A fitted model's guesses for materials that may not exist.

Compound	Symmetry	System	Functional	Remark	Result
Sc₆Au₅(012)	Immm, #71	-	ML-r²SCAN	-	workfunction 3.22 eV
Zr₂₁Si₆Ti₆O₂₂(0001)	P3̄m1, #164	-	ML-GGA-PBEsol	-	workfunction 4.28 eV
chromium(100)/1L-SnS₂ junction	-	-	ML-r2SCAN+rVV10 with HSE06 band edges	this method failed a lab check	φ_Bn 0.75 eV
YGe₂	Cmmm, #65	-	ML-GGA-PBEsol	-	shear modulus G 34.9 GPa
LaNiCu	P-6m2	-	ML-r²SCAN	-	predicted band gap 0.00 eV
Zn₅Te₄S(120)	I4̄, #82	-	an ML model of the study of adsorption in HSE06 (starting from r2SCAN's structures)	-	ΔE_ads(CH₃) at the HSE06 level 1.83 eV
Cd₂GeS₄(101)	I4̄2m, #121	-	ML-r2SCAN+rVV10	-	surface energy per unit area 0.49 J/m²
CuFeSe2	I-42d	(100) surface	ML-r²SCAN	-	surface energy per unit area 0.55 J/m²
YMg(110)/cesium auride (110) interface	-	-	ML-r2SCAN+rVV10	this method failed a lab check	W_sep 1.14 J/m²
Zr₅Sc₁₀Pd₆	P3̄m1, #164	-	ML-r²SCAN	-	E_f -0.46 eV atom⁻¹
junction between calcium zirconate and AgTa₀.₅Sb₀.₅O₃, coherently strained to (001)-oriented Ba₀.₅Ca₀.₅Sn₀.₇₅Ti₀.₂₅O₃	-	-	an ML model of a dielectric-dependent hybrid+SOC	this method failed a lab check	valence band offset (CaZrO₃ relative to AgTa₀.₅Sb₀.₅O₃) -0.72 eV
ZnGa₂SnN₄(112)	Pna2₁, #33	-	ML-r²SCAN	-	ionization potential (IP) 5.53 eV
Sr₃Rh₈B₆	Fmmm, #69	-	ML-GGA-PBEsol	-	room-temperature resistivity 22.6 uOhm cm
Mg₃ZnO₄	P4/mmm, #123	substitutional Al on the Mg site (Al_Mg)	ML-DD-RSH-CAM	further charges may be stable	(0/+) donor level above the valence band 6.43 eV
PbZrO3/BaZr0.75Hf0.25O3 on PbHf0.25Sn0.75O3(001)	-	-	an ML model of a dielectric-dependent hybrid+SOC	this method failed a lab check	valence band offset (PbZrO₃ relative to BaZr₀.₇₅Hf₀.₂₅O₃) 1.15 eV
K₂AsTe₂(001)	Pnma, #62	-	ML-RPBE	-	H adsorption energy (RPBE) 0.72 eV
Tl₂OsBr₄F₂	C2/m, #12	-	ML-r2SCAN+rVV10	-	average electron effective mass 12.6 mₑ
Nb₅Zn₃In(100)	Pnma, #62	-	ML-GGA-PBEsol	-	workfunction 4.35 eV
largely disordered NiZr on amorphous Al2O3 with 2 O/nm² between them	-	-	ML-r²SCAN	a learned potential made the glass; this method failed a lab check	eWF 3.64 eV
non-crystalline (SiO₂)₀.₄₆(GeO₂)₀.₄₅(ZrO₂)₀.₀₉	-	-	ML-r2SCAN with HSE06's shift	a learned potential made the glass; this method failed a lab check	predicted optical gap E_opt from Tauc extrapolation 5.73 eV
aluminum phosphide (110) covered by chromium monoboride	-	-	ML-r²SCAN	-	interfacial energy σ 2.21 J/m²
SbSiTe₃	R3̄, #148	substitutional F on the Te site (F_Te), at the chemical potential limit most favorable to the defect	ML-r2SCAN+rVV10 with HSE06 band edges	further charges may be stable	defect formation energy at mid-gap 1.42 eV
AlSbTe₄	C2/m, #12	-	ML-HSE06+D3	-	predicted band gap 0.00 eV
amorphous Ge21Se53Te26	-	-	an ML model of a learned potential	-	ρ_mass 4.45 g/cm^3
MgHgSiTe₄(001)	I4̄, #82	-	ML-r²SCAN	-	surface energy per unit area 0.31 J/m²
CsBrCl₄(110)	Cmce, #64	from the bulk band edges	ML-r2SCAN+rVV10	-	ionization potential (IP) 6.58 eV
CaSiO₃ (calcium metasilicate)	R3̄, #148	(0001)-oriented surface, from the bulk band edges	ML-r²SCAN	-	ionization potential (IP) 3.58 eV
I-42d ZnSnP2(100) on I4/mmm Dy2O2Te(103)	-	-	ML-r2SCAN+rVV10 with HSE06 band edges	4f levels left out	valence band offset (ZnSnP₂ relative to Dy₂O₂Te) 0.02 eV
non-crystalline Si₆As₂₉Te₅₁Se₁₄ (at.%)	-	-	ML-HSE	a learned potential made the glass	predicted E_g (without band tails) 1.53 eV
Li₂PdAl	F4̄3m, #216	-	ML-r²SCAN	-	Drude plasma frequency calculated with r2SCAN 7.68 eV
Mg4ZnS5	R3m	-	ML-r2SCAN, quasi-harmonic to first order	-	mean linear thermal expansion coefficient at 300 K from r2SCAN 5.7 ×10⁻⁶ K⁻¹
non-crystalline (SiO₂)₀.₈₆(ZrO₂)₀.₀₈(GeO₂)₀.₀₆	-	-	ML-r²SCAN	a learned potential made the glass	static relative permittivity ε_r 4.40